Estimates, from a fitted model

# ML-estimated volume per atom [Å³ per atom]; ML-estimated thermal conductivity k [W/(cm K)]; ML-estimated volume modulus [GPa]
Ca3Lu2Zn8B2O17, 12.2 0.028 118
Rb2NdNaW2Cl18, 29 0.0064 13.1
Ba4Ge20Rh3 (Pm-3n), 22 0.062 71
C5H6CoBr2O6, 12.6 0.020 15.3
FeH2Rh2Ge3, 11.8 0.070 135
RbNa8In3As6, 26 0.012 28.3
YbRh, 18.7 0.38 117
Cs2NaRhF6, 16.9 0.011 40.5
Tb4Ge2S3O7, 15.2 0.022 115
K4MnN2O10, 15.4 0.014 25.6
TaI5 (P-1), 39 0.0071 11.0
K3CrF3O3, 16.4 0.013 30.1
GdPOsO, 16.1 0.074 149
EuIn2O4, 13.6 0.042 151
Ba2Ge9Pd5Pt4, 18.4 0.16 118
Ag0.01Na0.99Cl, 22 0.054 25.0
Cr2FeTe4S10Cl2, 24 0.014 27.1
Er6As2Ru, 24 0.025 76
Mn3IrAs, 14.3 0.067 128
SiNb4Se4 (Pbam), 19.9 0.014 92
K3AsS3 (potassium thioarsenite) (P213), 29 0.011 17.8
Na2Cd(SeO3)2, 14.3 0.015 45.8
BaKNb2O6F, 15.2 0.016 73
Mn3Ni2BiO6, 11.5 0.029 129
Rb3Ir2O6, 16.7 0.021 85
Dy0.7Y0.3AgGe, 20 0.017 92
Rb3SiC4S4O2, 23 0.010 14.4
LiInAs2O7, 12.4 0.042 83
EuFe12B6 (R-3m), 10.4 0.12 194
FeTe2H12C2S12F6, 15.6 0.010 14.4
H5O9F2, 10.4 0.018 11.1